Estimates, from a fitted model

For each compound: ML-estimated Young's modulus [GPa]; ML-estimated temperature of fusion [kelvin]; ML-estimated shear modulus G [gigapascals]
Zr₃Nb₂O₃K₂: 130 1750 51
V0.9Zr0.1: 104 1898 41
Sn₄Cu₃: 91 707 32
B4Fe2S: 324 1829 140
La2C2.3592N0.5898 (I-43d): 126 2070 50
H₂NSi₄V₃: 279 1498 120
Zn₃CrO: 146 1322 57
Ti0.85Hf0.15N0.98: 450 3034 190
Dy₃Nb₀.₉Sb₀.₁O₇: 198 2303 79
Bi₃Ga₄S₁₀: 51 1080 20
TaNiSb: 165 1633 62
NbAu₄C₄O: 80 1224 31
Ta0.33Fe0.201N0.134Al0.335: 311 1946 120
OsGa: 257 1951 100
B₄MoRu₂: 418 2144 170
Ru₂Ga₉: 143 984 58
RhTiSb: 155 1792 58
Ba0.92Pd4Ge9.4Sn2.6: 76 969 27
Si₃Au₅ (No. 193): 92 956 32
Ta₀.₆V₀.₄C: 503 3266 220
Ag6Sn5: 58 679 20
HfTiNbVCrC5 (Fm-3m): 435 2681 180
Rh₁₂₆Fe₁₃ (No. 194): 341 1921 130
Hf₂Sm₂S₇: 103 1817 42
NaGaS₂O₈: 74 954 31
La₂Ge: 68 1712 26
Dy₃Nb₀.₉₃Ta₀.₀₇O₇: 199 2347 80
Ta₀.₄Ti₀.₆C: 517 3378 220
CaPr2Sn2: 77 1736 31
Si₂Sb₂O: 41.9 983 17
Nb0.95Ti0.05C (Fm-3m): 476 3566 200
Ti₂AlC₀.₅₇N₀.₄₃: 287 2338 120